Machine-learning estimates for known or invented materials (not simulated directly).

compound	space group	case	theory	remark	result
VSi	Cmcm, #63	-	ML-r2SCAN meta-GGA	without LO-TO splitting	highest phonon wavenumber at q = 0 (without LO–TO splitting) 472 1/cm
HgCdTe2	Pmc21	Hg migration by the interstitial mechanism, charge: 2, path: the easiest	ML-HSE06 on a learned potential's paths	-	activation energy for migration 0.45 eV
Th3Y	C2/m, #12	(20-5) facet	ML-r2SCAN meta-GGA	-	specific surface energy 1.09 J m-2
Pm-3n Nb3Sn(110) on Pnnm InS(100)	-	-	ML-r2SCAN+rVV10 with HSE06 band edges	this method failed a lab check	electron Schottky barrier 0.31 eV
Nb	Im-3m, #229	isolated Al solute atom	ML-r2SCAN meta-GGA	-	solution energy relative to the elemental solute -0.75 eV
Sb	R-3m	dilute Se solute	ML-r2SCAN+rVV10	-	solution energy relative to the elemental solute -0.07 eV
crystalline RhIr/amorphous ZrO2 interface, interfacial oxygen 4.5 nm⁻²	-	-	ML-r2SCAN meta-GGA	a learned potential made the glass	unrelaxed Wad 1.90 J m-2
PdMnNaO4	Imma, #74	-	ML-r2SCAN+U	without LO-TO splitting	highest phonon wavenumber at q = 0 (without LO–TO splitting) 624 1/cm
ordered Ga0.75Al0.25N	Cm, #8	Mg_Al center, under the most favorable growth conditions for the defect	ML-r2SCAN with HSE06 band edges	further charges may be stable	defect formation energy at mid-gap 0.71 eV
ordered Cs1.5Na0.5BeCl4	P-3m1, #164	-	ML-r2SCAN+rVV10	-	ΔHf -2.12 eV atom⁻¹
Pna21 MgGeN2(100) covered by Fm-3m Cu(100)	-	-	ML-r2SCAN+rVV10 with HSE06 band edges	this method failed a lab check	electron Schottky barrier 2.08 eV
RhAuAg2S4	Pbam, #55	(010) facet	ML-r2SCAN meta-GGA	-	specific surface energy 0.55 J m-2
GeSe2	Fdd2, #43	As_Ge center	ML-r2SCAN+rVV10 with HSE06 band edges	further charges may be stable	(+1/0) defect level above the top of the valence band 1.23 eV
IrPdCaO6	P-31c, #163	-	ML-r2SCAN meta-GGA	-	G-modulus 48.6 GPa
PuRb2F2Cl4	C2/m, #12	-	ML-HSE06 hybrid DFT	-	estimated band gap 3.15 eV
Zn2BiSb3	P212121	-	ML-r2SCAN+rVV10	-	K0 46.3 GPa